# A fitted model's guesses

Ag8Mg3Ga4RhF28 (P1) by ML-r2SCAN shifted to the HSE06 gap → threshold energy for direct absorption of 10 per micrometer 5.14 eV
Ba2BiInS5 (Cmc21) by ML-HSE06 → birefringence magnitude 0.213
Na2Cu9Bi6Pd4Au3 (C2/m) by ML-r2SCAN → reflectivity (550 nm) 56.4 %
MgPdTeO6 (Pnc2) by ML-r2SCAN with spin–orbit coupling → spin-splitting coefficient αCB 0.0840 eV Å
SrV(CO3)2 (R-3) by ML-r2SCAN+U → widest gap in the phonon density of states 322 cm^-1
SrTi2O2(PO4)2 (P3c1) by ML-r2SCAN → average volume per atom 12.6 Å^3/atom
AgZn2InSe4 (I-42m) by ML-r2SCAN → Young's modulus E 54 GPa
TeS2 (tellurium disulfide) (C2), (201) face, from the bulk band edges by ML-HSE06 → CBM depth below vacuum 3.80 eV
CPN3 (P21) by ML-r2SCAN → r2SCAN band gap without spin-orbit coupling 3.88 eV
La2AgInTe5 (Cmc21) by ML-r2SCAN shifted to the HSE06 gap → threshold energy for direct absorption of 1 per micrometer 1.24 eV
Cs2LiRhBi2 (Ibam) by ML-HSE06 → estimated lowest direct energy gap with spin–orbit effects 0.67 eV
Pd3SnO8 (P2) by ML-r2SCAN → elastic tensor component C44 97.1 GPa
Ba2Ta6V13O31 (Pn-3), (111) surface by ML-r2SCAN+U → estimated surface electronic gap 0.57 eV
YN4Al2 (P42/mnm) by ML-r2SCAN → reflectivity (450 nm) 15.4 %
La3InO6 (Cmc21), Ni on In's site, in the growth that favours it most by ML-r2SCAN with HSE06 band edges (remark: further charges may be stable) → ΔEf(q = -1) with the Fermi energy at the VBM 2.84 eV
Ni5ZrGa4 (P4/mmm) by ML-r2SCAN → imaginary part of the interband dielectric function at 2 eV 10.4
Mg3Bi2S2 (C2/m) by ML-r2SCAN → elastic tensor component C66 15.4 GPa
Ba4SrV6 (P-6m2) by ML-r2SCAN → average acoustic velocity 1.63 km s⁻¹
RaSrSb8O18 (P21) by ML-r2SCAN+U shifted to the HSE06 gap → threshold energy for direct absorption of 1 per micrometer 3.94 eV
trigonal HfTe2 (0001)/tetragonal InGaAs2 (100) [zincblende (110)] Schottky contact by ML-r2SCAN+rVV10 with HSE06 band edges (remark: this method failed a lab check) → Schottky barrier height for holes 0.12 eV
CaSnIrO6 (P-31c) by ML-r2SCAN → energy separation to the next conduction band of the same spin 0.02 eV
Ba2Zn5Mn3 (P-4m2) by ML-r2SCAN → imaginary part of the interband dielectric function at 2 eV 16.0
Li3ScP2 (P-3m1) by ML-r2SCAN → effective hole mass parallel to the ab plane 0.61 m₀
Ra2Sb3PbF15 (P31m), for T = 300 K by ML-r2SCAN → median MFP of heat-carrying phonons 4.5 nm